Neither calculated nor measured, every value below is a machine-learned model's estimate of what the named method would find. Some random noise has been added.

The entry for the 1NN complex of carbon on the Mo sublattice with a vacant Se site in MoSe₂ monolayer records the surrogate DFT-HSE06 binding energy (cost of moving the two defects far apart, all species neutral) as 2.3 eV.
For the (Be$_{La}$ + N$_{i}$) complex in rhombohedral AlLaO$_3$, the binding energy (positive if they attract) (between neutral defects) at the surrogate DFT-HSE06 level of theory is 1.42 eV.
Based on surrogate DFT-HSE06, the binding energy (separated minus paired, all defects neutral) for the niobium adatom directly beside boron at a site normally held by Mo in MoSe₂ monolayer is estimated at about 4.78 eV.
For the complex formed by a substitutional tellurium impurity at the selenium site and an interstitial silver atom (Te_Se–Ag_i) in 2H-WSe2, we find the surrogate DFT-HSE06 binding energy (neutral defects, positive if bound) to be 0.2 eV.
For the pairing energy for neutral pair from neutral constituents (isolated defects minus complex) for a substitutional beryllium impurity at the silicon site neighboring a substitutional bismuth impurity at the oxygen site in alpha-quartz O2Si (P3_221), the surrogate DFT-HSE06 value is about 5.8 eV.
Entry for Si on Ga's site next to interstitial Pd in zinc-blende GaAs (F-43m): surrogate DFT-HSE06 E_bind (neutral pair from neutral constituents, > 0 is attractive) = 0.7 eV.
In surrogate DFT-HSE06, the binding energy (energy released on pairing) for neutral defects associated with a substitutional N impurity at the O site adjacent to Na in an interstitial position in InGaZnO4 (IGZO) (P2/m, No. 10, an ordered alloy) is about 2.30 eV.
Method: surrogate DFT-HSE06; property: E_bind (neutral defects, energy cost of separating the pair); structure: the Te–Zn complex (Te_O–Zn_Cu) in cuprite red copper oxide; value: -0.4 eV.
We consider Te on O's site next to interstitial Sc in α-Al2O3 (R-3c), for which the surrogate DFT-HSE06 pairing energy for neutral defects (> 0 is attractive) is 1.0 eV.
For a system consisting of C on O's site next to interstitial Pt in rutile SnO2 (P42/mnm), the surrogate DFT-HSE06 binding energy (positive if they attract) (between neutral defects) is 3.53 eV.
Entry for the P-Si pair (P$_\text{Te}$–Si$_\text{Cd}$) in zincblende cadmium(II) telluride: surrogate DFT-HSE06 binding energy (neutral defects, > 0 is attractive) = about 2.1 eV.
When the (Co_Al + Te_As) complex in zinc-blende aluminium arsenide is treated with surrogate DFT-HSE06, the association energy for neutral defects (> 0 is attractive) is 1.0 eV.
Here the E_b for neutral pair from neutral constituents (positive means attraction) for the Na-Sn pair (Na_C–Sn_C) in cubic diamond (carbon) is given by surrogate DFT-HSE06 as about 4.7 eV.
Next is interstitial B next to interstitial O in zinc-blende CdTe (F-43m), where surrogate DFT-HSE06 puts the E$_b$ for neutral pair from neutral constituents (isolated defects minus complex) at 4.07 eV.
Result for the S–Pd complex (S$_\text{i}$–Pd$_\text{i}$) in ferroelectric orthorhombic HfO$_{2}$, surrogate DFT-HSE06 level, binding energy (positive if they attract) (between neutral defects): about 3.7 eV.
For an O–Hf defect pair (O_As–Hf_Ga) in cubic GaAs, we find the surrogate DFT-HSE06 Eb (neutral pair from neutral constituents, positive means attraction) to be 1.1 eV.
This section concerns the nearest-neighbour pair of one hydrogen atom adsorbed on the sheet and substitutional hydrogen on the S site in WS₂ monolayer (remark: all defects neutral), whose pair binding energy in surrogate DFT-HSE06 is about 2.1 eV.
If surrogate DFT-HSE06 is used for interstitial Au next to interstitial N in h-BN (P63/mmc), the resulting association energy for neutral pair from neutral constituents (positive if bound) is about 1.5 eV.
